FrH9C13O3 (P-1) by ML-r2SCAN+rVV10 => CBM effective mass 5.6 mₑ
CsNpO₃ (Pm3̄m) by ML-r²SCAN => CBM effective mass 3.1 mₑ
Cs₃Ge₂Ir₂I₁₂Cl₃ (Imm2) by ML-r2SCAN+rVV10 => CBM effective mass 0.48 mₑ
FeTeS3N6 (P21/c) by ML-r²SCAN => CBM effective mass 3.5 mₑ
CaRaFe₄O₈ (P1) by ML-r2SCAN+U => CBM effective mass 24.3 mₑ
RbCuH₂F₈ (C2/m) by ML-r²SCAN => CBM effective mass 7.5 mₑ
BaCoSe₂O₈ (C2/m) by ML-r2SCAN+U => CBM effective mass 0.59 mₑ
Co₁₂O₇K₁₇ (P1) by ML-r2SCAN+U => CBM effective mass 3.7 mₑ
ScAlTiO5 (Amm2) by ML-r²SCAN => CBM effective mass 2.34 mₑ
TiOBr (Pmmn) by ML-r2SCAN+U+rVV10 => CBM effective mass 1.87 mₑ
C₅H₁₂BrFO (P2₁/m) by ML-r2SCAN+rVV10 => CBM effective mass 1.20 mₑ
Na₃Sc₂InSe₆ (C2/m) by ML-r²SCAN => CBM effective mass 0.67 mₑ
YFe₃(GaO₃)₄ (R32) by ML-r2SCAN+U => CBM effective mass 21.8 mₑ
K3Rb3Bi2Sb4Te12 (C2/m) by ML-r2SCAN+rVV10 => CBM effective mass 0.236 mₑ
YGeTe₃ (P3̄1m) by ML-r²SCAN => CBM effective mass 0.44 mₑ
C₄H₆AgN₃O₅ (Pnma) by ML-r2SCAN+rVV10 => CBM effective mass 4.9 mₑ
Y(SeO₄)F (R3m) by ML-r²SCAN => CBM effective mass 0.74 mₑ
AuIn₃₁Te₁₆Se₃₂ (Cm) by ML-r2SCAN+rVV10 => CBM effective mass 1.60 mₑ
C₁₂H₈LaN₂O₆ (C2/c) by ML-r2SCAN+rVV10 => CBM effective mass 10.5 mₑ
Ca₄SbAsI₂ (P2/m) by ML-r2SCAN+rVV10 => CBM effective mass 0.43 mₑ
beryllium selenide (F4̄3m) by ML-r2SCAN+rVV10 => CBM effective mass 0.36 mₑ
FeIn2Se3S (Pm) by ML-r²SCAN => CBM effective mass 0.55 mₑ
ordered ZnTe₀.₈₇₅Se₀.₁₂₅ (F4̄3m) by ML-r²SCAN => CBM effective mass 0.124 mₑ
Sr9H16Se4 (C2) by ML-r2SCAN+rVV10 => CBM effective mass 1.44 mₑ
AlSn₂F₁₁ (Ibam) by ML-r²SCAN => CBM effective mass 0.66 mₑ
Na₃AsSe₄ (I4̄3m) by ML-r²SCAN => CBM effective mass 0.48 mₑ
ScSi₃N₅ (I4/mmm) by ML-r²SCAN => CBM effective mass 1.59 mₑ
Cs₂BiInBr₆ (P2₁/c) by ML-r2SCAN+rVV10 => CBM effective mass 0.33 mₑ
RbH₂S₃ (C2) by ML-r²SCAN => CBM effective mass 1.04 mₑ
B10H6Cu2N4 (C2/c) by ML-r2SCAN+rVV10 => CBM effective mass 1.65 mₑ
Sr4CdO5 (R-3m) by ML-r²SCAN => CBM effective mass 0.41 mₑ
Ba₃Tb₂O₆ (P4₂/mnm) by ML-r²SCAN => CBM effective mass 0.78 mₑ